Formula; Symmetry; Functional; Result
Ta5WCrC5; P-62m; ML-DFT-r2SCAN; K0 303 GPa
BaLa₄ON₄; R3; ML-DFT-HSE06; optical permittivity ε_opt 6.62
3C-SiC(110) contacted by NiAs₂; -; ML-DFT-r2SCAN; interfacial energy σ 2.24 J/m2
Li₂CdH₂Cl₂O₂; Pnma; ML-DFT-r2SCAN; mh 3.3 m_0